Estimates from a network trained on simulations for possibly hypothetical materials (not simulated directly):

ML-HSE06 run on AgP3O8 [C2/m, No. 12] finished: estimated band gap with spin-orbit coupling = 4.91 eV
ML-r²SCAN run on Y5S2 [Cmcm, No. 63] finished: states at Fermi level = 0.69 per eV per atom
ML-r²SCAN+U run on Zr3Bi2Mo2O16 [P2_1/c, No. 14], at 300 K finished: tunnelling percent of conductivity = 45.5
ML-r²SCAN with HSE06's shift run on amorphous La13.3Ge9.2Y8.5Sn5.9O63 (remark: a learned potential made the glass; this method failed a lab check) finished: refractive index at 633 nm = 1.972
ML-r²SCAN run on dilithium tetrafluoroberyllate (Li2BeF4) [Cmcm, No. 63], at 300 K finished: tunnelling percent of conductivity = 19.9
ML-r²SCAN run on Mn2AuAl [Fm-3m, No. 225] finished: Young's modulus = 111 GPa
ML-r²SCAN and HSE06 run on Y3MnGaTe7 [P6_3, No. 173] finished: largest longitudinal d = 21.6 pC/N
ML-r²SCAN+U run on Ca8Cr3RuO16 [I422] finished: elastic constant (C11) = 254 GPa